ML estimates for possibly hypothetical materials (not first-principles results)

According to ML-r2SCAN+rVV10 with HSE06 band edges, a cubic ZnS(110)/orthorhombic CsO(010) heterostructure has a band offset VBM(film) − VBM(substrate) of -1.99 eV. According to ML-r2SCAN+rVV10 with HSE06 band edges, an orthorhombic Sc₂S₃(001)/InSe(0001) (P6₃/mmc) heterostructure, coincidence cell 2 has a band offset VBM(film) − VBM(substrate) of 0.09 eV. At the ML-r2SCAN+rVV10 with HSE06 band edges level, a cubic Li₃Sb(111)/cubic CsBr(110) heterostructure, coincidence cell 2 shows a band offset VBM(film) − VBM(substrate) of 4.09 eV. According to ML-r2SCAN+rVV10 with HSE06 band edges, a rhombohedral CaPtF₆(01-12)/cubic InP(110) heterostructure has a band offset VBM(film) − VBM(substrate) of -3.43 eV. According to ML-r2SCAN+rVV10 with HSE06 band edges, an orthorhombic Sr₂PdO₃(001)/orthorhombic SiS₂(110) heterostructure, coincidence cell 2 has a band offset VBM(film) − VBM(substrate) of 2.61 eV. At the ML-r2SCAN+rVV10 with HSE06 band edges level, an orthorhombic Ca₂SnO₄(101)/rhombohedral Ba₃P₂O₈(0001) heterostructure shows a band offset VBM(film) − VBM(substrate) of 0.41 eV. According to ML-r2SCAN+rVV10 with HSE06 band edges, P-3m1 BaMg2As2(0001) on I-4 ZnAl2Te4(100) has a band offset VBM(film) − VBM(substrate) of 1.56 eV. According to ML-r2SCAN+rVV10 with HSE06 band edges, a tetragonal Bi₂OS₂(001)/trigonal MgO₂H₂(0001) heterostructure has a band offset VBM(film) − VBM(substrate) of 0.38 eV. At the ML-r2SCAN+rVV10 with HSE06 band edges level, a rhombohedral Ge₄As₂Te₇(0001)/tetragonal Ca₄As₂O(101) heterostructure shows a band offset VBM(film) − VBM(substrate) of 0.24 eV. According to ML-r2SCAN+rVV10 with HSE06 band edges, a tetragonal InGaAs₂(001) [zincblende (100)]/cubic CsCl(110) heterostructure has a band offset VBM(film) − VBM(substrate) of 3.37 eV. At the ML-r2SCAN+rVV10 with HSE06 band edges level, a rhombohedral InF₃(01-12)/trigonal HfSe₂(0001) heterostructure shows a band offset VBM(film) − VBM(substrate) of -5.14 eV. At the ML-r2SCAN+rVV10 with HSE06 band edges level, an orthorhombic SiS₂(110)/orthorhombic AlGaN₂(100) [wurtzite (11-20)] heterostructure shows a band offset VBM(film) − VBM(substrate) of -0.91 eV.